Estimated by a model fitted to DFT

Formula & Functional & Work of separation [J/m2] \\
\hline
film of orthorhombic PtGe(001) on tetragonal TaAs(103) & ML-predicted r²SCAN+rVV10 & 1.6 \\
film of rhombohedral Ni3Se2(10-11) on tetragonal TiAlN2(110) [rock salt (100)] & ML-predicted r²SCAN+rVV10 & 1.4 \\